Surrogate-model predictions

Zr5Te4(100)/gallium phosphide (110) interface by ML-estimated r2SCAN+rVV10 (remark: this method failed a lab check: work of separation) → separation work 0.97 J/m2
sodium(100)/Ir3Ge7(100) interface by ML-estimated r2SCAN+rVV10 → separation work 1.4 J/m2